GaZr₆Te₂(303̄2) surface (P6̄2m, hexagonal) by ML-r2SCAN+D4 → WF 3.55 eV